Values estimated by a neural network for possibly hypothetical materials (not simulated directly)

compound  theory  unrelaxed interfacial cleavage energy [J/m²]
monolayer ZrSe3 on Pd(110)  ML-r2SCAN+rVV10  2.0
monolayer Sb$_{2}$Te$_{3}$/PdTe$_{2}$  ML-r2SCAN+rVV10  0.3
monolayer SnO/AuAl$_{2}$(111)  ML-r2SCAN+rVV10  0.8
monolayer SnS$_{2}$/Tl(0001)  ML-r2SCAN+rVV10  0.6